Crystal & Space group & Theory & Poisson's ratio ν \\
\hline
monoclinic Rb2CuV2O4(AsO4)2 & P2_1/c & ML-r2SCAN & 0.270 \\
tetragonal Eu3Ag2 & P4/mbm & ML-r2SCAN & 0.329 \\
hexagonal LaCo3CuHg & P6/mmm & ML-r2SCAN & 0.331 \\
orthorhombic Li2NaO3 & Fddd & ML-r2SCAN & 0.239 \\
orthorhombic AlTiZnC & Pmmm & ML-r2SCAN & 0.236 \\
hexagonal Ir2Al5 & P6_3/mmc & ML-r2SCAN & 0.257 \\
orthorhombic Y6Te2S & Pnma & ML-r2SCAN & 0.262 \\
orthorhombic AuScGa2 & Amm2 & ML-r2SCAN & 0.301 \\
tetragonal Mg8Ti8Ni7Pt & P4/nmm & ML-r2SCAN & 0.284 \\
Sr2LaCu2NbO8 & P4/mmm & ML-r2SCAN & 0.273 \\
monoclinic ScTaSi2Cu2 & P2/m & ML-r2SCAN & 0.255 \\
SrGe2O4 & I41/a & ML-r2SCAN & 0.322 \\